Approximate values from a learned model (not calculations):

Q: What does ML-HSE06 + spin-orbit coupling give for the interface of In₀.₈₁₂₅Ga₀.₁₈₇₅P with Ge on In₀.₁₂₅Ga₀.₈₇₅As(001) (remark: this method failed a lab check)?
A: The conduction band offset ΔE_c (positive if lower in In₀.₈₁₂₅Ga₀.₁₈₇₅P) is -0.04 eV.

Q: What does ML-HSE06 + spin-orbit coupling give for the interface of Zn₀.₀₆₂₅Cd₀.₉₃₇₅Te with Cd₀.₈₇₅Mg₀.₁₂₅Te on MgS(001) (remark: this method failed a lab check)?
A: The conduction band offset ΔE_c (positive if lower in Zn₀.₀₆₂₅Cd₀.₉₃₇₅Te) is 0.04 eV.

Q: What does ML-HSE06 + spin-orbit coupling give for the interface of In₀.₈₁₂₅Ga₀.₁₈₇₅As with In₀.₅Al₀.₄₃₇₅Ga₀.₀₆₂₅As₀.₈₇₅Sb₀.₁₂₅ on InP(001) (remark: this method failed a lab check)?
A: The conduction band offset ΔE_c (positive if lower in In₀.₈₁₂₅Ga₀.₁₈₇₅As) is 0.57 eV.

Q: What does ML-HSE06 + spin-orbit coupling give for the interface of GaSb with Hg₀.₃₁₂₅Mg₀.₆₈₇₅S₀.₅Te₀.₅ on InAs(001) (remark: this method failed a lab check)?
A: The conduction band offset ΔE_c (positive if lower in GaSb) is -0.20 eV.

Task: estimate the ML-HSE06 + spin-orbit coupling result for the interface of Al₀.₉₃₇₅Ga₀.₀₆₂₅P with Si₀.₆₅₆₂₅Ge₀.₃₄₃₇₅ on Si₀.₉₃₇₅Ge₀.₀₆₂₅(001) (remark: this method failed a lab check).
Answer: conduction band offset ΔE_c (positive if lower in Al₀.₉₃₇₅Ga₀.₀₆₂₅P) 0.16 eV

Q: What does ML-HSE06 + spin-orbit coupling give for the interface of In₀.₅₆₂₅Ga₀.₄₃₇₅As with AlP₀.₅Sb₀.₅ on In₀.₉₃₇₅Ga₀.₀₆₂₅P(001) (remark: this method failed a lab check)?
A: The conduction band offset ΔE_c (positive if lower in In₀.₅₆₂₅Ga₀.₄₃₇₅As) is 0.63 eV.

Q: What does ML-HSE06 + spin-orbit coupling give for the interface of Zn₀.₃₇₅Cd₀.₆₂₅Se with In₀.₃₇₅Al₀.₂₅Ga₀.₃₇₅As₀.₅₆₂₅P₀.₄₃₇₅ on Ge(110) (remark: this method failed a lab check)?
A: The conduction band offset ΔE_c (positive if lower in Zn₀.₃₇₅Cd₀.₆₂₅Se) is 0.55 eV.

Task: estimate the ML-HSE06 + spin-orbit coupling result for the interface of AlAs with GaAs₀.₅₆₂₅P₀.₄₃₇₅ on InP(001) (remark: this method failed a lab check).
Answer: conduction band offset ΔE_c (positive if lower in AlAs) -0.14 eV

Task: estimate the ML-HSE06 + spin-orbit coupling result for In0.8125Ga0.1875As/Al0.375Ga0.625As0.5Sb0.5 on InP(001) (remark: this method failed a lab check).
Answer: conduction band offset ΔE_c (positive if lower in In₀.₈₁₂₅Ga₀.₁₈₇₅As) 0.97 eV

Task: estimate the ML-HSE06 + spin-orbit coupling result for the interface of Al₀.₈₁₂₅Ga₀.₁₈₇₅As₀.₁₈₇₅Sb₀.₈₁₂₅ with InAs₀.₁₂₅P₀.₈₇₅ on AlP₀.₃₁₂₅Sb₀.₆₈₇₅(001) (remark: this method failed a lab check).
Answer: conduction band offset ΔE_c (positive if lower in Al₀.₈₁₂₅Ga₀.₁₈₇₅As₀.₁₈₇₅Sb₀.₈₁₂₅) -0.78 eV

Q: What does ML-HSE06 + spin-orbit coupling give for Ge/Si0.65625Ge0.34375 on Si(001) (remark: this method failed a lab check)?
A: The conduction band offset ΔE_c (positive if lower in Ge) is -0.28 eV.

Task: estimate the ML-HSE06 + spin-orbit coupling result for the interface of In₀.₀₆₂₅Ga₀.₉₃₇₅As with GaP on GaAs(001) (remark: this method failed a lab check).
Answer: conduction band offset ΔE_c (positive if lower in In₀.₀₆₂₅Ga₀.₉₃₇₅As) 0.11 eV

Q: What does ML-HSE06 + spin-orbit coupling give for the interface of GaN with Cd₀.₀₆₂₅Zn₀.₉₃₇₅O on GaN(0001) (remark: this method failed a lab check)?
A: The conduction band offset ΔE_c (positive if lower in GaN) is -0.55 eV.

Task: estimate the ML-HSE06 + spin-orbit coupling result for the interface of Hg₀.₅₆₂₅Zn₀.₃₁₂₅Mg₀.₁₂₅Se with InP₀.₅Sb₀.₅ on InP(110) (remark: this method failed a lab check).
Answer: conduction band offset ΔE_c (positive if lower in Hg₀.₅₆₂₅Zn₀.₃₁₂₅Mg₀.₁₂₅Se) 0.65 eV

Task: estimate the ML-HSE06 + spin-orbit coupling result for In0.375Ga0.625As0.8125Sb0.1875/In0.5Al0.5As on GaSb(001) (remark: this method failed a lab check).
Answer: conduction band offset ΔE_c (positive if lower in In₀.₃₇₅Ga₀.₆₂₅As₀.₈₁₂₅Sb₀.₁₈₇₅) 0.49 eV

Task: estimate the ML-HSE06 + spin-orbit coupling result for the interface of Si₀.₀₃₁₂₅Ge₀.₉₆₈₇₅ with In₀.₁₂₅Al₀.₈₇₅As on GaAs(110) (remark: this method failed a lab check).
Answer: conduction band offset ΔE_c (positive if lower in Si₀.₀₃₁₂₅Ge₀.₉₆₈₇₅) 0.04 eV

Task: estimate the ML-HSE06 + spin-orbit coupling result for the interface of Al₀.₀₆₂₅Ga₀.₉₃₇₅As₀.₅₆₂₅Sb₀.₄₃₇₅ with Hg₀.₁₂₅Zn₀.₃₇₅Cd₀.₅Se₀.₅₆₂₅Te₀.₄₃₇₅ on GaAs(001) (remark: this method failed a lab check).
Answer: conduction band offset ΔE_c (positive if lower in Al₀.₀₆₂₅Ga₀.₉₃₇₅As₀.₅₆₂₅Sb₀.₄₃₇₅) -0.41 eV

Task: estimate the ML-HSE06 + spin-orbit coupling result for the interface of GaSb with In₀.₅Al₀.₅As₀.₃₁₂₅Sb₀.₆₈₇₅ on InAs(110) (remark: this method failed a lab check).
Answer: conduction band offset ΔE_c (positive if lower in GaSb) 0.07 eV

Task: estimate the ML-HSE06 + spin-orbit coupling result for the interface of GaN with InN on In₀.₁₂₅Al₀.₈₇₅N(0001) (remark: this method failed a lab check).
Answer: conduction band offset ΔE_c (positive if lower in GaN) -1.34 eV

Q: What does ML-HSE06 + spin-orbit coupling give for In0.8125Al0.1875As0.1875P0.8125/Al0.4375Ga0.5625Sb on GaAs(001) (remark: this method failed a lab check)?
A: The conduction band offset ΔE_c (positive if lower in In₀.₈₁₂₅Al₀.₁₈₇₅As₀.₁₈₇₅P₀.₈₁₂₅) is 0.04 eV.

Q: What does ML-HSE06 + spin-orbit coupling give for the interface of Al₀.₈₁₂₅Ga₀.₁₈₇₅As with Al₀.₃₇₅Ga₀.₆₂₅As₀.₅₆₂₅Sb₀.₄₃₇₅ on InP(001) (remark: this method failed a lab check)?
A: The conduction band offset ΔE_c (positive if lower in Al₀.₈₁₂₅Ga₀.₁₈₇₅As) is 0.13 eV.

Q: What does ML-HSE06 + spin-orbit coupling give for InP/GaAs0.5Sb0.5 on In0.5Al0.5As0.625P0.375(110) (remark: this method failed a lab check)?
A: The conduction band offset ΔE_c (positive if lower in InP) is 0.21 eV.

Q: What does ML-HSE06 + spin-orbit coupling give for the interface of In₀.₄₃₇₅Ga₀.₅₆₂₅As with GaAs on InP(001) (remark: this method failed a lab check)?
A: The conduction band offset ΔE_c (positive if lower in In₀.₄₃₇₅Ga₀.₅₆₂₅As) is 0.21 eV.

Task: estimate the ML-HSE06 + spin-orbit coupling result for the interface of GaAs₀.₅Sb₀.₅ with Al₀.₄₃₇₅Ga₀.₅₆₂₅As₀.₇₅P₀.₂₅ on GaAs(001) (remark: this method failed a lab check).
Answer: conduction band offset ΔE_c (positive if lower in GaAs₀.₅Sb₀.₅) 0.06 eV